Estimates, from a fitted model

For each compound: ML-estimated bulk modulus B [GPa]; ML-estimated linear thermal expansion coefficient [ppm/°C]
ZrNiRhC is 200, 8.9
intermetallic BaNi₁₂Ga₆ is 138, 13.4
aluminum iodate is 37.1, 22.9
rubidium ruthenium chloride (Rb₂RuCl₆) is 14.6, 35.6
hexagonal CGaNbTi (P6₃/mmc, #194) is 183, 8.3
niobium tetrafluoride is 33.4, 15.5
cesium gold fluoride (CsAuF₃) is 26.9, 26.5
lanthanum manganese oxide (LaMn₂O₅) is 142, 9.4
tetragonal barium copper phosphide (BaCu₂P₂) (I4/mmm, #139) is 65, 16.3
lutetium zinc oxide (LuZnO₃) is 163, 8.0
cerium manganese niobium oxide (CeMn₃Nb₄O₁₂) is 164, 7.9
Eu0.96Pr0.04 is 12.0, 32.3
samarium bismuth iridium oxide (Sm₁.₇₆Bi₀.₂₄Ir₂O₇) is 196, 7.3
monoclinic SiNiS₃ (C2/c, #15) is 39.4, 12.5
Mg0.97Mn0.03O2H2 is 41.1, 14.6
potassium cadmium hydride (K₃CdH₅) is 15.6, 28.4
intermetallic V₂Al₁₉.₇Cu₀.₅ is 94, 15.7
BaYbSn4N7 is 139, 7.5
Rb₂Ce(PO₄)₂ is 47.3, 14.1
Cu(AlH₄)₂ is 25.4, 17.1
MoP₂O₆ is 52, 11.2
Tl2BiBr3S is 19.4, 25.9
Ni(BH₄)₂ is 19.3, 25.2
intermetallic Tl₇Mn₂₀ is 63, 18.6
scandium europium sulfide (Sc₂EuS₄) is 79, 11.3
Y4FeS6O is 83, 10.4
V2Ti2O9 is 73, 7.8
Mg3Al2Ge3O12 is 161, 6.7
Gd0.8Ce0.2P is 90, 10.3
SrCd2GaP3 is 56, 12.2
CF₂S is 7.1, 34.6
Ba₀.₉₂Ni₄P₃.₁Sn₈.₉ is 95, 13.7